Estimates for ideal, clean interfaces

surrogate r2SCAN+rVV10 run on cubic LaS (100)/trigonal Ti2O (0001) stack finished: W_sep = 2.02 J/m2
surrogate r2SCAN+rVV10 run on tetragonal TbAsO4 (100)/tetragonal CuGaSe2 (110) stack finished: W_sep = 0.54 J/m2
surrogate r2SCAN+rVV10 run on Pnma IrSi(010) on Fd-3m Bi2Ru2O7(111) finished: W_sep = 2.75 J/m2
surrogate r2SCAN+rVV10 run on TiSi2 (010) [Cmcm]/tetragonal TaP (103) stack finished: W_sep = 2.92 J/m2
surrogate r2SCAN+rVV10 run on Re (0001) in contact with Mo-terminated Mo3Si (001) (remark: this method has passed no lab check, and failed one on pairs that react) finished: W_sep = 4.51 J/m2
surrogate r2SCAN+rVV10 run on cubic ErSb (100)/tetragonal CuAlTe2 (001) stack (remark: this method failed a lab check: work of separation) finished: W_sep = 0.71 J/m2
surrogate r2SCAN+rVV10 run on hexagonal Ti (10-10)/cubic Ni (111) stack finished: W_sep = 5.21 J/m2
surrogate r2SCAN+rVV10 run on Ce (001) in contact with Mo2N (100) (remark: this method has passed no lab check, and failed one on pairs that react) finished: W_sep = 3.24 J/m2
surrogate r2SCAN+rVV10 run on F-43m AlAs(111)A on Fm-3m Be2C(111) finished: W_sep = 0.72 J/m2
surrogate r2SCAN+rVV10 run on cubic FeRh (111)/tetragonal La2BiO2 (101) stack finished: W_sep = 2.15 J/m2
surrogate r2SCAN+rVV10 run on hexagonal Ti2GaC (10-10)/orthorhombic YAlO3 (001) stack (remark: this method failed a lab check: work of separation) finished: W_sep = 1.54 J/m2
surrogate r2SCAN+rVV10 run on Pb (111) in contact with Ru-terminated RuSi (111) (remark: this method has passed no lab check, and failed one on pairs that react) finished: W_sep = 2.02 J/m2